ML estimates for materials that may not exist (not simulated directly):

Ac1 Cr2 (P6/mmm), (0001) slab / ML-PBEsol / surface formation energy 1.26 J/m²
NaTlBaF6 (P42nm) / ML-r²SCAN / electron effective mass 0.89 m0
Nb3Ga/InAlAs2(001) stack / ML-r²SCAN / interface energy 0.42 J/m²
AlGaP (Al content 18.75%)/In0.1875Al0.375Ga0.4375P interface on a (110) Al0.8125Ga0.1875P substrate / ML-HSE06 + SOC (remark: this method failed a lab check) / barrier height for electrons going from Al0.1875Ga0.8125P to In0.1875Al0.375Ga0.4375P -0.25 eV
InP (indium phosphide) (P63mc), H_i / an ML model of the study of a defect (r2SCAN+rVV10, against HSE06's band edges) (remark: further charges may be stable) / E_form (mid-gap Fermi level, growth conditions favoring the defect) 1.73 eV
Ti3Ir/silicon(110) stack, with segregated As / ML-r²SCAN / interface energy -0.07 J/m²
S12 Ta1 Y6 (R-3), V_Y^{0}, Y-rich conditions / ML-r²SCAN / formation energy E_f 8.04 eV
Cl6 H1 Ir1 K1 (P1) / ML-r2SCAN+rVV10 / εs 6.39